Estimates for ideal, clean interfaces

Li(110) on PtSi(111) (MnP structure) / ML-r2SCAN+rVV10 (remark: this method has passed no lab check, and failed one on pairs that react) / W_sep: 2.5 J/m2
Pnma BiF3(010) on P21/c HfO2(11-1) / ML-r2SCAN+rVV10 / W_sep: 1.4 J/m2
RuSi(110)/LiBr(110) / ML-r2SCAN+rVV10 / W_sep: 0.4 J/m2
Cs₂S₃(010)/IrP₃(100) / ML-r2SCAN+rVV10 / W_sep: 0.7 J/m2
AgLaOS(102)/CsH(100) / ML-r2SCAN+rVV10 / W_sep: 0.6 J/m2
W5Si3-type Mo₅Si₃(101) covered by Cu(001) / ML-r2SCAN+rVV10 (remark: this method has passed no lab check, and failed one on pairs that react) / W_sep: 3.6 J/m2
SrNbO₃(010)/NbIr₃(100) / ML-r2SCAN+rVV10 / W_sep: 4.1 J/m2
Cu₆Sn₅(001)/Th(100) / ML-r2SCAN+rVV10 / W_sep: 2.6 J/m2
R-3m Ca2Pt3O8(0001) on P63/m Ba4Ta2O9(0001) / ML-r2SCAN+rVV10 / W_sep: 1.3 J/m2
Pm-3m HfRu(111) on Fm-3m HfO2(111) / ML-r2SCAN+rVV10 (remark: this method failed a lab check: work of separation) / W_sep: 1.9 J/m2
Fm-3m Ir(100) on I4/mcm Zr2Ni(110) / ML-r2SCAN+rVV10 / W_sep: 6 J/m2
NiTe₂(0001)/Fe(110) / ML-r2SCAN+rVV10 / W_sep: 2.3 J/m2
Pd₃Sn(100)/ErMg(100) / ML-r2SCAN+rVV10 / W_sep: 4.1 J/m2
P4/nmm CaHCl(001) on I41/a BaMoO4(112) / ML-r2SCAN+rVV10 / W_sep: 0.6 J/m2
FeSi(100)/FeF₂(001) / ML-r2SCAN+rVV10 / W_sep: 1.8 J/m2
I4mm BaSrTi2O6(100) [perovskite (110)] on Immm Na2PtO2(001) / ML-r2SCAN+rVV10 / W_sep: 1 J/m2
Pm-3m AuZn(111) on R-3m YOF(0001) / ML-r2SCAN+rVV10 (remark: this method failed a lab check: work of separation) / W_sep: 0.4 J/m2
Fm-3m Th(111) on Pnma BaCO3(001) / ML-r2SCAN+rVV10 (remark: this method failed a lab check: work of separation) / W_sep: 0.8 J/m2
calcite-type CaCO₃(10−14) covered by Nb(110) / ML-r2SCAN+rVV10 (remark: this method failed a lab check: a work of adhesion's change between two substrates) / W_sep: 0.9 J/m2
Mg(0001)/La₄Ti₃O₁₂(10-14) / ML-r2SCAN+rVV10 (remark: this method failed a lab check: work of separation) / W_sep: 0.8 J/m2
Co₂FeAl(100)/KMgH₃(100) / ML-r2SCAN+rVV10 (remark: this method failed a lab check: work of separation) / W_sep: 0.6 J/m2
Ti₃B₄(001)/Nb(110) / ML-r2SCAN+rVV10 / W_sep: 3.5 J/m2
Fm-3m HfN(100) on Ccce AuSn4(010) / ML-r2SCAN+rVV10 / W_sep: 1.5 J/m2
Na(100)/CaMg₂As₂(10-11) / ML-r2SCAN+rVV10 (remark: this method failed a lab check: work of separation) / W_sep: 0.5 J/m2